Properties predicted by machine learning for real and hypothetical materials

Calculations on a-Ge$_{0.45}$Si$_{0.3}$Se$_{0.25}$ with ML-r2SCAN+rVV10 (remark: a learned potential made the glass) yield a Young's modulus E of 66 GPa. Calculations on amorphous Si67Al18Ba9B6 oxynitride with 45% N with ML-r2SCAN+rVV10 (remark: a learned potential made the glass) yield a Young's modulus E of 122 GPa. Calculations on Fe$_{0.77}$Zr$_{0.09}$W$_{0.06}$P$_{0.08}$ amorphous alloy with ML-r²SCAN (remark: a learned potential made the glass; the modulus is about 15% above a fully relaxed glass's) yield a Young's modulus E of 139 GPa. Calculations on a-Hf$_{0.52}$Zn$_{0.35}$B$_{0.13}$O$_{1.585}$ with ML-r2SCAN+rVV10 (remark: a learned potential made the glass) yield a Young's modulus E of 119 GPa.